ML-r²SCAN+rVV10 with HSE06 band edges gives Ti (0001) on a ZrO2 (−111) (baddeleyite structure) substrate a Schottky barrier Φ_n of 1.03 eV.